Estimated by a model fitted to DFT

1. beta-silicon nitride, selenium–aluminum defect pair (Se_N–Al_Si): ML-estimated hybrid DFT (HSE06) binding energy of the complex (Fermi energy at mid-gap, > 0 is attractive) 0.78 eV
2. zinc-blende GaAs in F-43m, I on As's site next to Si on As's site: surrogate hybrid DFT (HSE06) binding energy of the complex (Fermi energy at mid-gap, > 0 is attractive) 0.53 eV
3. zinc-blende CdTe in F-43m, F on Te's site next to P on Te's site: ML-predicted hybrid DFT (HSE06) binding energy of the complex (F_Te (q = +1) + P_Te (q = -1) ⇌ (F_Te-P_Te) (q = 0), > 0 is attractive) 0.44 eV
4. carbon in Fd-3m, arsenic–vacancy pair moving on the carbon sublattice, diamond-cubic, charge state -1: ML-estimated hybrid DFT (HSE06) migration barrier 8.53 eV
5. silicon carbide in F-43m, migration of the magnesium interstitial, 3C, charge state +2: ML-DFT (r2SCAN) migration barrier 2.41 eV
6. romarchite (tin monoxide), chlorine–vacancy defect pair (Cl_i–Va_Sn): ML-predicted hybrid DFT (HSE06) binding energy of the complex (neutral pair from neutral constituents, > 0 is attractive) 2.58 eV
7. alpha-Al2O3 in R-3c, interstitial Be next to interstitial K: ML-hybrid DFT (HSE06) binding energy of the complex (Be_i (q = 0) + K_i (q = -1) ⇌ (Be_i-K_i) (q = -1), > 0 is attractive) 0.86 eV
8. baddeleyite-type hafnium oxide, cobalt–tantalum defect pair (Co_i–Ta_Hf): estimated hybrid DFT (HSE06) binding energy of the complex (Ta_Hf (q = +1) + Co_i (q = +3) ⇌ (Ta_Hf-Co_i) (q = +4), > 0 is attractive) -0.56 eV
9. zinc oxide, lanthanum–gallium defect pair (La_Zn–Ga_O): estimated hybrid DFT (HSE06) binding energy of the complex (Ga_O (q = +1) + La_Zn (q = +1) ⇌ (Ga_O-La_Zn) (q = +2), > 0 is attractive) -0.1 eV
10. yttrium oxyfluoride in R-3m, lithium–vacancy pair moving on the yttrium sublattice, rhombohedral, charge state -5: surrogate hybrid DFT (HSE06) migration barrier 2.38 eV
11. hexagonal germanium dioxide, vacancy–titanium defect pair (Va_O–Ti_Ge): ML-estimated hybrid DFT (HSE06) (remark: shallow levels aren't counted) (0/2+) charge transition level above the VBM 2.98 eV
12. IGZO in P2/m, rhenium–lutetium defect pair (Re_Ga–Lu_In), an ordered alloy: surrogate hybrid DFT (HSE06) binding energy of the complex (Lu_In (q = 0) + Re_Ga (q = +1) ⇌ (Lu_In-Re_Ga) (q = +1), > 0 is attractive) 0.11 eV
13. h-BN in P63/mmc, B on N's site next to interstitial Fe: ML-estimated hybrid DFT (HSE06) (remark: shallow levels aren't counted) (0/+) charge transition level above the VBM 2.33 eV
14. indium phosphide, lutetium–vacancy pair moving on the indium sublattice, charge state -3: ML-estimated hybrid DFT (HSE06) migration barrier 1.83 eV
15. gallium nitride, defect pair of a vanadium interstitial defect and a beryllium interstitial defect: surrogate hybrid DFT (HSE06) (remark: shallow levels aren't counted) (2+/3+) charge transition level above the VBM 1.78 eV
16. cubic zinc sulfide, lithium–scandium defect pair (Li_i–Sc_Zn): ML-estimated hybrid DFT (HSE06) (remark: shallow levels aren't counted) (0/2+) charge transition level above the VBM 2.53 eV